A fitted model's guesses for known or invented materials (not simulated directly)

At the ML-r²SCAN+U level, MgMoF6 in R-3 shows a formation energy of -3.16 eV/atom. According to ML-r²SCAN+rVV10, C6H18FeCaN4S5As2 in P-1 has a bulk modulus of 17.5 GPa. According to ML-r2SCAN meta-GGA, the (0001) face of Ti4CNS2 in P-3m1 has a surface energy of 1.51 J/m2. According to ML-r²SCAN+rVV10, the (311) face of InPO in C2/m has an ionization potential of 4.85 eV. At the ML-r2SCAN meta-GGA level, ZrO2 with a crystalline Nb3ZrN4 metal gate, with 7 O/nm² at the interface (remark: a learned potential made the glass) shows a unrelaxed work of separation of 4.50 J/m². According to ML-r²SCAN+rVV10, quasi-harmonic to first order, Y2Th4SnSe12 in P-1 has a mean linear thermal expansion at 300 K by r2SCAN of 10.6 10⁻⁶/K. According to ML-r2SCAN meta-GGA, AgAlGe2As4 in P43212 has a shear modulus of 33.3 GPa. According to ML-r²SCAN+rVV10, MFM-300(V) (C16H8O10V2) has a hole mass of 12.6 m_e. At the ML-r²SCAN with HSE06 band edges level, the Cu self-interstitial (Cu_{i}) in CsRbCu2TiO4 in Ima2 (remark: further charges may be stable) shows a transition level above valence band (+1/0) of 2.24 eV. According to ML-r2SCAN meta-GGA, Zr3O7 in Pc (remark: without LO-TO splitting) has a highest zone-center phonon of 885 cm-1. According to ML-r²SCAN+rVV10, glassy Si42As30Se28 (remark: a learned potential made the glass) has a Young's modulus of 37.7 GPa. At the ML-r²SCAN+U and HSE06 level, NaGdCu6O8 in Pm-3 shows a static dielectric constant of 12.3. At the ML-r²SCAN+U level, Cs2KU2Si4O14 in P2/m shows a hole mass of 28.8 m_e. According to ML-r2SCAN meta-GGA, Ca4MgSn3Te12 in P4/mbm has a bulk modulus of 34.4 GPa. According to ML-HSE06 hybrid DFT, Mn3PdF8 in Ima2 has an estimated band gap of 2.26 eV. At the ML-r²SCAN+U level, Mn4Sb2Mo9O24 in Pbcn shows a shear modulus of 55 GPa.